# Surrogate-model predictions

Crystal, Symmetry, System, Theory, Remark, VBM depth below vacuum [eV]
(101̄1) Fe₃S₆Si₂ surface, R3̄, -, ML-DFT (r2SCAN), -, 5.2
(010) Ac₈Cu₂O₂₈SrTi₆ surface, P1̄, -, ML-DFT (r2SCAN), -, 5.9
NdAgTe2, P-3m1, (10-11) surface, ML-r2SCAN+rVV10, 4f levels left out, 5.1
Mg2RhO2(BO3), Pbam, (010) surface, ML-DFT (r2SCAN), -, 4.3
(112̄0) Br₆GeK₄ surface, R3̄c, -, ML-DFT (r2SCAN), -, 5.4
(001) AsCa₂PZn surface, P2₁/m, -, ML-DFT (r2SCAN), -, 3.0
(101̄0) As₂Be₂Ca surface, P3̄m1, -, ML-r2SCAN+rVV10, -, 3.3
tin carbide (SnC), P6₃, (101̄0) surface, ML-DFT (r2SCAN), -, 4.8